NdHfMgO3F3 [Pc] | ML-r²SCAN | hole mass 3 m_e
Te4S2 [C2/m] | ML-r²SCAN+rVV10 | hole mass 0.3 m_e
Cs6HfSn2O12 [C2/c] | ML-r²SCAN | hole mass 10 m_e
C13H19NO3 [P-1] | ML-r²SCAN+rVV10 | hole mass 11 m_e
Si7H3O2N2Cl [P-1] | ML-r²SCAN+rVV10 | hole mass 1.1 m_e
RaIn2S4 [P4/nbm] | ML-r²SCAN+rVV10 | hole mass 1.4 m_e
ordered Zn0.5Hg0.5Se0.75S0.25 [P1] | ML-r²SCAN+rVV10 | hole mass 0.6 m_e
Gd3Tl3W2S4O24 [Pmmn] | ML-r²SCAN+U | hole mass 8 m_e
C16H12MgN2S4 [Cc] | ML-r²SCAN+rVV10 | hole mass 9 m_e
Mg11Ni24SnO36 [Cmmm] | ML-r²SCAN+U | hole mass 2.5 m_e
lanthanum rhodium oxide [Cmcm] | ML-r²SCAN | hole mass 2.8 m_e
K2AcBr5 [Pnma] | ML-r²SCAN+rVV10 | hole mass 4 m_e